Estimates, from a fitted model

# ML-estimated direct gap [eV]
Cr1 Rb1 S2, 2.46
Al1.2Ga0.8O3, 7.11
Sn0.8In0.2S (Pnma), 1.46
Ca2 Li1 O6 Re1, 3.13
Br1 Ge1 N1 (P4/nmm), 4.12
In2SiHgO6, 3.37
Ag2ZnSiSe4, 2.31
Tl0.08FeCu0.92S2, 0.71
K5H3Te5O14, 4.43
Cu1 Se3 Tm1 Zn1, 2.03
Ca0.9Sn0.1Se, 3.21
Ag1 S3 Sr1 Tm1, 2.94
Ag1 Al4 Na3 Te8, 2.15
Ta0.74Hf0.5N0.26O1.5, 1.63
Al9 Rb1 S14, 3.84
Ag1 Dy1 Sr1 Te3, 1.55